Calculated results with some random noise added

compound	space group	system	functional	transition level ε(+/0) measured from the VBM [eV]
monoclinic hafnium oxide	P2₁/c	lutetium substituting for hafnium adjacent to tungsten substituting for hafnium	approximate HSE06	2.83